Approximate values from a learned model for materials that may not exist

Pd1 Pt1 Sn1 in P2₁/m, no. 11 | ML-HSE06 hybrid DFT | predicted band gap 0.00 eV